| Compound | Space group | Method | Result |
|---|---|---|---|
| CaRuTeO<sub>6</sub> | P312 | ML-r²SCAN | highest longitudinal piezoelectric charge constant d 2.4 pC/N |
| ZrAgSn2 | P2/m | ML-r²SCAN | 13 component of the elastic stiffness tensor in Voigt notation 63 GPa |